Predictions of a model fitted to DFT (not calculations).

Compound, Method, Remark, Valence offset (film less substrate) [eV]
Ag3PS4(100)/monoclinic Ga2O3(100) interface, ML-r2SCAN+rVV10 with HSE06 band edges, -, 2.08
"R-3m RbTmO2(10-14) on P21/c LaVO4(010), fit 2", ML-r2SCAN+rVV10 with HSE06 band edges, 4f levels left out, 1.89
R-3c Ga2O3(01-12) on P-4m2 InGaP2(112) [zincblende (110)], ML-r2SCAN+rVV10 with HSE06 band edges, -, -2.88
CuAlTe2(001)/BaO2(001) interface, ML-r2SCAN+rVV10 with HSE06 band edges, -, 0.31
rhombohedral InSe(0001)/BaZnO2(10-10) interface, ML-r2SCAN+rVV10 with HSE06 band edges, -, 0.45
Fm-3m KBr(100) on P-43m Cu3TaTe4(110), ML-r2SCAN+rVV10 with HSE06 band edges, -, -2.68
LaRhO3(100)/CuGaSe2(110) interface, ML-r2SCAN+rVV10 with HSE06 band edges, -, -0.64
Cu2SiSe3(010)/SnTe(110) interface, ML-r2SCAN+rVV10 with HSE06 band edges, -, -0.69
"SrSe(100)/MgB9N(10-11) interface, lattice match 2", ML-r2SCAN+rVV10 with HSE06 band edges, -, -0.91
P21/m PbTi3O7(001) on R-3m CdCl2(0001), ML-r2SCAN+rVV10 with HSE06 band edges, -, 2.08
Al4C3(0001)/GaGeTe(0001) interface, ML-r2SCAN+rVV10 with HSE06 band edges, -, 0.03
K3AuO(110)/HfS3(001) interface, ML-r2SCAN+rVV10 with HSE06 band edges, -, 1.11
I-4 ZnGa2Te4(001) on P63/mmc WSe2(0001), ML-r2SCAN+rVV10 with HSE06 band edges, -, 0.31
RbMnF3(100)/XeF2(101) interface, ML-r2SCAN+rVV10 with HSE06 band edges, -, 1.84
Bi2Te2Se(0001)/Ge(111) interface, ML-r2SCAN+rVV10 with HSE06 band edges, -, -0.75
TlF(100)/Ag2BaGeS4(110) interface, ML-r2SCAN+rVV10 with HSE06 band edges, -, -1.87
GaGeTe(0001)/BaSnF6(11-20) interface, ML-r2SCAN+rVV10 with HSE06 band edges, -, 6.23
R-3c Ba3W2O9(01-12) on Fd-3m MgAl2O4(110), ML-r2SCAN+rVV10 with HSE06 band edges, -, -0.05
BiOBr(001)/SrSb2O6(10-12) interface, ML-r2SCAN+rVV10 with HSE06 band edges, -, 0.58
SiGe(110)/tetragonal ZrO2(100) interface, ML-r2SCAN+rVV10 with HSE06 band edges, -, 4.51
Pb2OClF(010)/BeSe(100) interface, ML-r2SCAN+rVV10 with HSE06 band edges, -, -1.64
"rhombohedral Ga2O3(0001)/BaCu2Se2(100) interface, lattice match 2", ML-r2SCAN+rVV10 with HSE06 band edges, -, -3.17
GeSe(001)/SrTiO3(100) interface, ML-r2SCAN+rVV10 with HSE06 band edges, -, 2.16
PtO2(010)/Zr3GeO8(001) interface, ML-r2SCAN+rVV10 with HSE06 band edges, -, 1.52